Values estimated by a neural network for materials that may not exist (not calculations):

Ca3HgTi4O12 (space group F-43m); ML-r2SCAN; formation energy: -3.09 eV/atom
Ru(10-10)–TiS₃ monolayer interface; ML-r²SCAN+rVV10; unrelaxed work of separation: 4.37 J/m²
orthorhombic Al1 As1 S4 (space group No. 23); ML-r²SCAN+rVV10; formation energy: -0.52 eV/atom
melt-quenched amorphous La₂O₃-Al₂O₃-TiO₂ (37.5 mol% Al₂O₃ and 21.4 mol% TiO₂, balance La₂O₃); ML-r²SCAN+rVV10 (remark: a learned potential made the glass); formation energy: -3.51 eV/atom
BiScO₃/CaHfO₃ heterojunction, strained to PrScO₃ (001); an ML model of a dielectric-dependent hybrid+SOC (remark: this method failed a lab check); electron barrier from the first layer into the second: 2.00 eV
ScCu on InAlAs2(001); ML-r2SCAN; interface energy: -0.79 J/m²
CaPt2In7 (space group I4/mmm); ML-r²SCAN+rVV10; formation energy: -0.53 eV/atom
monoclinic Cs2 Ni2 Pu1 Te4 (space group No. 12); ML-HSE06; predicted band gap: 0.04 eV
orthorhombic Fr2 Pt1 S2 (space group No. 71); ML-HSE06; predicted band gap: 2.27 eV
amorphous SiO₂–HfO₂ dielectric stack whose W–Sc–O interlayer contains 10.9×10¹⁴ cations per square centimetre (50% W and 50% Sc); ML-r2SCAN (remark: a learned potential made the glass; this method failed a lab check; the HfO2 is largely crystalline); threshold shift: -0.132 V
rhombohedral Ga1 Si1 Te1 (space group No. 166), gallium vacancy; ML-HSE06 (remark: further charges may be stable); transition level above valence band (+1/0): 0.01 eV
Pt3Al (space group Pm-3m), Pt migration by the vacancy mechanism, path: the easiest; ML-r²SCAN on a learned potential's paths; migration barrier: 1.52 eV
LiCuS2 (space group Pnnm), S vacancy; ML-r²SCAN+rVV10 with HSE06 band edges (remark: further charges may be stable); transition level above valence band (+1/0): 0.68 eV
AlP₁₋ₓSbₓ (x = 0.4375)/GaAs₁₋ₓSbₓ (x = 0.4375) heterojunction, strained to GaAs (001); ML-HSE06+SOC (remark: this method failed a lab check); electron barrier from the first layer into the second: 0.24 eV
melt-quenched amorphous SiO₂-HfO₂-ZrO₂ (34 mol% HfO₂ and 11 mol% ZrO₂, balance SiO₂); ML-r²SCAN+rVV10 (remark: a learned potential made the glass); formation energy: -3.26 eV/atom
amorphous Sb22La10Si5Se63; ML-r²SCAN+rVV10 (remark: a learned potential made the glass); density: 5.04 g/cm³
tetragonal K2 Na4 O5 Zn2 (space group No. 136); ML-r²SCAN+rVV10; bulk modulus: 60 GPa
trigonal Ac1 B1 Ge1 O5 (space group No. 144), germanium vacancy; ML-r²SCAN with HSE06 band edges (remark: further charges may be stable); transition level above valence band (0/-1): 2.22 eV
Cs2Li4BiSb (space group Pmm2); ML-r²SCAN+rVV10 (remark: without LO-TO splitting); highest zone-center phonon frequency: 409 cm-1
monoclinic lutetium orthotantalate (space group No. 13), tantalum-site tungsten; ML-r²SCAN with HSE06 band edges (remark: further charges may be stable); transition level above valence band (0/-1): 4.61 eV
hexagonal tungsten diboride (space group No. 194); ML-rev-vdW-DF2; formation energy: -0.37 eV/atom
Fe₂B(101)/RbH(100) interface; ML-r²SCAN+rVV10 with HSE06 band edges (remark: this method failed a lab check); electron barrier: 0.71 eV
MnBi (space group Pnma), (210) surface; ML-r2SCAN; surface energy: 0.46 J/m2
monoclinic magnesium scandium sulfide (space group No. 12); ML-r2SCAN; shear modulus: 39.7 GPa
rhombohedral Bi2 In1 O9 Pr3 (space group No. 148); ML-r2SCAN (remark: without LO-TO splitting); highest zone-center phonon frequency: 600 cm-1
Pd₅In₃/ZnO(10-10) metal-semiconductor junction; ML-r²SCAN with HSE06 band edges (remark: this method failed a lab check); electron barrier: 0.13 eV
triclinic Ge4 S3 Se1 (space group No. 2), germanium-site titanium; an ML model of the study of a defect (r²SCAN+rVV10, against HSE06's band edges) (remark: further charges may be stable); defect's formation energy in mid-gap, under the growth that favours it: 1.92 eV
melt-quenched amorphous GeO₂-BaO-ZnO-Y₂O₃ (30.9 mol% BaO, 9.3 mol% ZnO and 3.1 mol% Y₂O₃, balance GeO₂); ML-r²SCAN+rVV10 (remark: a learned potential made the glass); Young's modulus: 57 GPa
trigonal F3 H5 O8 Sn2 (space group No. 145); ML-r²SCAN+rVV10; mean electron effective mass: 0.56 m_e
hexagonal Bi1 Li1 Ra2 Se1 (space group No. 194); ML-r²SCAN+rVV10; shear modulus: 20.0 GPa
melt-quenched amorphous Ta₂O₅-TiO₂-Nb₂O₅ (30.5 mol% TiO₂ and 14.4 mol% Nb₂O₅, balance Ta₂O₅); ML-r²SCAN+rVV10 (remark: a learned potential made the glass); Young's modulus: 91 GPa
Nb4Fe5 (space group I4/m), (101) surface; ML-r2SCAN; surface energy: 2.52 J/m2